Estimated by a model fitted to DFT

## alpha-Al2O3, nearest-neighbor pair of Fe substituting for Al and C on the O site
surrogate HSE06 results
binding energy (positive if they attract) (C_O(-2) + Fe_Al(-1) → C_O–Fe_Al(-3)): -0.31 eV

## cubic GaAs, complex of an antimony atom occupying a gallium site and a V_Ga vacancy
ML-HSE06 results
stabilization energy of the pair in Sb_Ga(+2) + v_Ga(-2) → Sb_Ga–v_Ga(0): 1.3 eV

## beta-Ga2O3, 1NN complex of an extra Cr atom between lattice sites with one Cu atom in an interstitial position
estimated HSE06 results
pair binding energy (Cr_i(0) + Cu_i(-1) → Cr_i–Cu_i(-1)): 0.66 eV

## silicon, Au_Si-Mn_Si pair
ML-estimated HSE06 results
binding energy (positive if they attract) (Au_Si(0) + Mn_Si(0) → Au_Si–Mn_Si(0)): 1.45 eV

## monoclinic ZrO2, F_O-W_Zr complex
ML-predicted HSE06 results
binding energy (Fermi level at mid-gap): -0.38 eV

## wurtzite ZnO, complex of K at an interstitial site and the Mg-on-Zn substitution at nearest-neighbour separation
estimated HSE06 results
binding energy in the neutral charge state: 0.05 eV

## cubic GaP, N_P-C_i complex
ML-predicted HSE06 results
binding energy associated with N_P(0) + C_i(+1) → N_P–C_i(+1): 1.26 eV

## hafnon, HfSiO4, substitutional P on the O site in the first coordination shell of a single La atom replacing Hf
ML-estimated HSE06 results
binding energy (Fermi level at mid-gap): -0.39 eV

## InGaZnO4 [P2/m], Li substituting for Zn with substitutional Zr on the Ga site as its nearest neighbour, an ordered alloy
ML-estimated HSE06 results
binding energy when E_F lies at mid-gap: 0.52 eV

## germanium, Re on Ge's site next to interstitial O
estimated HSE06 results
pair binding energy at total charge 0: 0.44 eV

## bixbyite In2O3 [Ia-3], F on O's site next to interstitial In
ML-predicted HSE06 results
energy lowering upon pairing, F_O(+1) + In_i(+1) → F_O–In_i(+2): -0.15 eV

## β-Si3N4 [P63/m], Ga at a Si site next to interstitial Be
ML-estimated HSE06 results
energy gain upon Ga_Si(-1) + Be_i(0) → Ga_Si–Be_i(-1): 0.28 eV

## A-La2O3, As-on-La substitution in the first coordination shell of Si on the La sublattice
ML-predicted HSE06 results
binding energy (attraction positive) for As_La(0) + Si_La(+1) → As_La–Si_La(+1): 0.56 eV

## monoclinic HfO2, nearest-neighbor pair of an extra, interstitial Ni atom and an extra, interstitial H atom
surrogate HSE06 results
binding energy for H_i(-1) + Ni_i(0) → H_i–Ni_i(-1): 0.46 eV

## α-quartz SiO2 [P3221], nearest-neighbor pair of Sb on the Si site and a Lu atom occupying a Si site
ML-HSE06 results
binding energy of the -1 complex: 0.28 eV

## hexagonal GaN, one Li atom in place of a host Ga atom directly beside a single Ga interstitial
ML-predicted HSE06 results
energy gain upon Li_Ga(-2) + Ga_i(+3) → Li_Ga–Ga_i(+1): 5.58 eV

## tetragonal SrTiO3, nearest-neighbour configuration of a vacancy left by a missing Sr atom and an interstitial Cu atom
ML-estimated HSE06 results
binding energy evaluated at the host's own trapped hole's level: 1.21 eV

## bulk 2H-MoS2, 1NN complex of an interstitial S atom with one Ni atom in an interstitial position
estimated HSE06 results
binding energy of the pair in charge state -2: 0.6 eV

## rock-salt MgO, Be_Mg-N_O complex
ML-estimated HSE06 results
equilibrium binding energy at mid-gap: 0.62 eV

## 4H-SiC, nearest-neighbor pair of a C_i interstitial and gallium at a carbon site
ML-HSE06 results
complex binding energy for total charge 0: 1.5 eV

## C [Fd-3m], O occupying one C site immediately neighbouring substitutional La on the C site
estimated HSE06 results
fixed-charge binding energy (q = -2): 4.17 eV

## cubic Y2O3 [Ia-3], single C interstitial directly beside Cl substituting for O
ML-predicted HSE06 results
binding energy (positive if they attract) (between neutral defects): 2 eV

## wurtzite AlN, manganese atom occupying an aluminum site next to an extra, interstitial hydrogen atom
estimated HSE06 results
binding energy of the complex formed via Mn_Al(0) + H_i(+1) → Mn_Al–H_i(+1): 0.54 eV

## orthorhombic Si2N2O, V_Si-Cr_i pair
ML-estimated HSE06 results
binding energy for E_F pinned at the conduction band's bottom: 1.21 eV

## zinc-blende GaSb [F-43m], Sc_Ga-Te_Sb pair
surrogate HSE06 results
complex binding energy for total charge +1: 0.19 eV

## cubic InP [F-43m], single In vacancy and a single As atom replacing In on neighbouring sites
surrogate HSE06 results
defect-pair binding energy for As_In(+1) + v_In(-1) → As_In–v_In(0): 1.37 eV

## rutile TiO2, vacancy on the Ti site beside substitutional Mo on the Ti sublattice
estimated HSE06 results
pair binding energy (Mo_Ti(+2) + v_Ti(0) → Mo_Ti–v_Ti(+2)): 0.21 eV

## Cu2O [Pn-3m], C_O-C_O pair
ML-HSE06 results
binding energy (positive if they attract) (between neutral defects): 1.43 eV

## Hf0.5Zr0.5O2 in hafnia's polar orthorhombic form, with Hf and Zr in alternate (001) planes, C on O's site next to Sr on Hf's site
surrogate HSE06 results
binding energy of the pair in charge state -2: 0.5 eV

## quartz-type GeO2, La-on-Ge substitution and the Mg-on-Ge substitution on neighbouring sites
ML-HSE06 results
binding energy (attraction positive) for La_Ge(-1) + Mg_Ge(-1) → La_Ge–Mg_Ge(-2): 0.34 eV

## rhombohedral LaAlO3, Ge_La-Fe_i pair
ML-predicted HSE06 results
binding energy (positive if they attract) (Ge_La(-1) + Fe_i(0) → Ge_La–Fe_i(-1)): 1.28 eV